Estimates for ideal, clean interfaces

According to ML-predicted r2SCAN+rVV10, CaCu5-type ThIr5(0001) on top of trigonal actinium oxide (0001) (remark: this method failed a lab check: work of separation) has a work of separation of 2.1 J m⁻².
According to ML-predicted r2SCAN+rVV10, Fm-3m HfN(100) on Pm-3n Mo3Ge(100) has a work of separation of 3 J m⁻².
According to ML-predicted r2SCAN+rVV10, orthorhombic titanium monosilicide (210) on top of rhombohedral RbHoS2(0001) (remark: this method failed a lab check: work of separation) has a work of separation of 0.3 J m⁻².
According to ML-predicted r2SCAN+rVV10, the interface between AgMg(110) and FeB-structured titanium monosilicide (001) (remark: this method has passed no lab check, and failed one on pairs that react) has a work of separation of 1.9 J m⁻².
According to ML-predicted r2SCAN+rVV10, the interface between copper(001) and α-MoB-structured tungsten monoboride (110) (remark: this method has passed no lab check, and failed one on pairs that react) has a work of separation of 3.2 J m⁻².
At the ML-predicted r2SCAN+rVV10 level, cubic ScAuSn(100) on top of cubic calcium telluride (100) shows a work of separation of 1.2 J m⁻².
At the ML-predicted r2SCAN+rVV10 level, cubic aluminum arsenide (111)A on top of rhombohedral KPrTe2(0001) shows a work of separation of 0.3 J m⁻².
According to ML-predicted r2SCAN+rVV10, rhombohedral bismuth triiodide (0001) on top of trigonal calcium iodide (0001) has a work of separation of 0.2 J m⁻².
At the ML-predicted r2SCAN+rVV10 level, Fd-3m HfMo2(110) on Pm-3m Sr3SnO(100) shows a work of separation of 2.1 J m⁻².
According to ML-predicted r2SCAN+rVV10, bcc vanadium(110) on top of orthorhombic indium(I) iodide (010) (remark: this method failed a lab check: work of separation) has a work of separation of 1.4 J m⁻².
At the ML-predicted r2SCAN+rVV10 level, the interface between copper(001) and indium oxide (110) (bixbyite type) (remark: this method failed a lab check: a work of adhesion's change between two substrates) shows a work of separation of 1.7 J m⁻².
According to ML-predicted r2SCAN+rVV10, cubic cobalt aluminide (100) on top of hexagonal vanadium aluminum carbide (0001) has a work of separation of 5.9 J m⁻².